Estimates, from a fitted model

Table. ML-estimated formation enthalpy [eV per atom].
MgSb: -0.37
CaOsF₆: -2.67
Ta₂FePd (space group Pm3̄m): -0.20
Ti₅Pb₃: -0.27
I₀.₀₄Ru₀.₉₆S₁.₉₆: -0.68
Nb2Ga3Ir2Pt3: -0.58
Lu2Se3: -2.02
Ce₃Fe₀.₀₂Co₀.₀₈In₁.₆O₇: -3.13
Gd₂Cu₂O₅: -2.46
Ca₃O₆P₂: -3.08
GdNi₀.₁Co₀.₉O₂.₉₉₂: -2.58
Os3C2: 0.10
NiGeO₃: -1.72
SmH2IO2: -2.06
Cl₃In: -1.40
LaCoIr5: -0.23